Estimates from a network trained on simulations for real and hypothetical materials (not first-principles results):

| compound | space group | case | theory | remark | result |
|---|---|---|---|---|---|
| ScPdSb (110) (F-43m) grown on Ge (110) (Fd-3m), lattice match 2 | - | - | ML-r2SCAN+rVV10 with HSE06 band edges | - | valence-band offset (film minus the substrate) 0.13 eV |
| rhombohedral DyS2Tl | #166 | - | ML-DD-RSH-CAM | 4f levels left out | predicted electronic band gap 2.32 eV |
| cubic NbRb3S4 | #217 | migration of the rubidium vacancy, ion charge: 1, path: the easiest | ML-r2SCAN+rVV10 on a learned potential's paths | - | activation energy for migration 0.40 eV |
| trigonal CsSc2Se2Te | #164 | - | ML-r2SCAN meta-GGA | - | modulus of rigidity 29.4 GPa |
| orthorhombic Cd2FeGaIr2Te12 | #36 | - | ML-r2SCAN+U and HSE06 | - | ion-clamped dielectric constant 13.7 |
| Rb2AgSb | Cmcm | - | ML-HSE06 hybrid DFT | - | predicted electronic band gap 1.76 eV |
| a-Zr0.61Se0.21As0.12Sb0.06 | - | - | ML-r2SCAN with HSE06's shift | a learned potential made the glass; this method failed a lab check | predicted E_Tauc 2.68 eV |
| orthorhombic GeNi2O4 | #62 | neutral oxygen-site vacancy (VO), O-rich | ML-r2SCAN+U | - | formation energy E_f 3.74 eV |
| tetragonal As4BeGe2Mg (100) | #82 | - | ML-r2SCAN meta-GGA | - | ionisation energy 5.00 eV |
| Rh2Si on a ZnO (0001) substrate | - | - | ML-r2SCAN with HSE06 band edges | this method failed a lab check | Ec − EF at the interface -0.45 eV |
| BaHf0.25Ti0.75O3/KTa0.5Nb0.5O3 heterojunction (substrate: BaTiO3(001)) | - | - | an ML model of a dielectric-dependent hybrid + spin-orbit coupling | this method failed a lab check | conduction-band offset (second layer minus the first layer) -0.20 eV |
| monoclinic Ga2Mg2Rb4Rh6S13 | #4 | - | ML-r2SCAN meta-GGA | - | Tr(κL)/3 of the isotopically pure material at 300 K (BTE, r2SCAN functional) 1.03 W/(m·K) |